compound & space group & functional & spin splitting of the conduction band [meV] \\
\hline
Ag5(FeF4)F4 & I-4 & ML-r2SCAN + spin-orbit coupling & 0.0 \\
Fr$_3$KSnF$_6$ & P2$_1$2$_1$2$_1$ & ML-r2SCAN + spin-orbit coupling & 2.6 \\
NaYO2 & P21/c & ML-r2SCAN + spin-orbit coupling & 0.0 \\
C$_4$H$_5$Cl$_3$O$_5$ & P$\bar{1}$ & ML-r2SCAN + spin-orbit coupling & 0.0 \\
GdH$_2$Cl & R$\bar{3}$m & ML-r2SCAN + spin-orbit coupling & 0.0 \\
RbTl2TaSe4 & I-42m & ML-r2SCAN + spin-orbit coupling & 104.3 \\
Al2GeTaN5 & Cmc21 & ML-r2SCAN + spin-orbit coupling & 0.2 \\
ordered Bi$_2$Te$_{1.5}$S$_{1.5}$ & Cm & ML-r2SCAN + spin-orbit coupling & 101.3 \\